Machine-learning estimates, not calculations

NiMnSb(110) on CsGeI₃(112̄0)
functional: estimated r2SCAN+rVV10
remark: this method failed a lab check: work of separation
separation work: 1 J m⁻²